FrLu₃F₁₀ in P3m1, no. 156; ML-r²SCAN; hole mass 17.6 m_0
Sc₃NiZn₈ in P3m1, no. 156; ML-r²SCAN; bulk modulus B_0 101 GPa
SnGeS3 in P21/c, Al on Ge's site; ML-r²SCAN+rVV10 with HSE06 band edges (remark: further charges may be stable); (0/1-) level relative to the valence band maximum 0.15 eV
SrY₂GeN₄ in Cmcm, no. 63, Sn_Sr; ML-r²SCAN with HSE06 band edges (remark: further charges may be stable); (0/1-) level relative to the valence band maximum 2.03 eV
LaCr₆Si₄(112̄1) slab in P6̄m2, no. 187; ML-r²SCAN; surface energy γ 1.64 J/m2
Ti₃ON₃(130) slab in Cmcm, no. 63; ML-RPBE; Cl adsorption energy (RPBE) -1.07 eV
Ge₀.₂₁₈₇₅Si₀.₇₈₁₂₅/Sn₀.₀₃₁₂₅Si₀.₉₆₈₇₅ heterojunction on Si(001); ML-HSE06 + SOC (remark: this method failed a lab check); hole barrier from Si₀.₇₈₁₂₅Ge₀.₂₁₈₇₅ into Si₀.₉₆₈₇₅Sn₀.₀₃₁₂₅ 0.10 eV
cubic NaF (100) on hexagonal Hf₂S (101̄2); ML-r²SCAN+rVV10 (remark: this method failed a lab check); interfacial work of separation 0.91 J/m2
chalcopyrite AgAlTe₂ (110)/GaSe (0001) [P6₃/mmc] junction, coincidence cell 2; ML-r²SCAN+rVV10 with HSE06 band edges; hole barrier from AgAlTe₂ into GaSe -0.04 eV
a-B₀.₆₉Y₀.₂₃Al₀.₀₈O₀.₅₂₉N₀.₆₄₇; ML-r²SCAN (remark: a learned potential made the glass); zero-frequency dielectric constant 9.6
K₂Ba₄Ca₂Bi₅As in P2₁/c, no. 14, T/K = 300; ML-r²SCAN+rVV10; isotopically pure κ_ph 0.61 W m-1 K-1
Ti₁₀Cu₃Si₃As₃P in Cm, no. 8; ML-r²SCAN; E_form -0.82 eV/atom
Zr in P63/mmc, dilute Se solute; ML-r²SCAN; ΔH_sol (elemental solute reference) -1.16 eV
Cd₀.₈₁₂₅Zn₀.₁₈₇₅Se/Zn₀.₈₁₂₅Cd₀.₁₈₇₅S₀.₈₇₅Se₀.₁₂₅ heterojunction on GaAs(001); ML-HSE06 + SOC (remark: this method failed a lab check); hole barrier from Zn₀.₁₈₇₅Cd₀.₈₁₂₅Se into Zn₀.₈₁₂₅Cd₀.₁₈₇₅S₀.₈₇₅Se₀.₁₂₅ 0.58 eV
Zn₄Sn₃O₁₀(112) slab in Cmce, no. 64; ML-r²SCAN; ionization energy 6.59 eV
LiSi₂BO₆(101) slab in I4̄2d, no. 122, from the bulk band edges; ML-HSE; ionization energy 9.31 eV